Surrogate-model predictions

quartz-type GeO2, nitrogen-on-oxygen substitution next to a molybdenum-on-germanium substitution (NO–MoGe) | surrogate HSE06 (remark: shallow levels aren't counted) | double donor level (1+/2+) below Ec 4.61 eV
diamond cubic Si [Fd-3m], As on Si's site next to interstitial vanadium (V, which isn't a vacancy) | surrogate HSE06 (remark: shallow levels aren't counted) | double donor level (1+/2+) below Ec 0.6 eV
molybdenite (MoS2) [P63/mmc, #194], scandium-on-molybdenum substitution next to a nitrogen-on-sulfur substitution (ScMo–NS) | ML-estimated HSE06 (remark: shallow levels aren't counted) | acceptor level (1-/0) below Ec 1.24 eV
monoclinic ZrO2, oxygen self-interstitial next to a rhenium-on-zirconium substitution (O_i–Re_Zr) | ML-HSE06 (remark: shallow levels aren't counted) | triple acceptor level (3-/2-) below Ec 0.08 eV
quartz (SiO2) [P3221, #154], zirconium-on-silicon substitution next to a cadmium-on-silicon substitution (ZrSi–CdSi) | ML-estimated HSE06 (remark: shallow levels aren't counted) | acceptor level (1-/0) below Ec 5.51 eV
monoclinic Ga2O3, molybdenum-on-gallium substitution next to an aluminum-on-gallium substitution (MoGa–AlGa) | surrogate HSE06 (remark: shallow levels aren't counted) | donor level (0/1+) below Ec 1.05 eV
cuprite Cu2O, interstitial cobalt next to a beryllium-on-copper substitution (Co_i–Be_Cu) | surrogate HSE06 (remark: shallow levels aren't counted) | donor level (0/1+) below Ec 0.81 eV
MgO [Fm-3m], Ge on Mg's site next to Sc on Mg's site | surrogate HSE06 (remark: shallow levels aren't counted) | transition level (3-/1-) below Ec 0.01 eV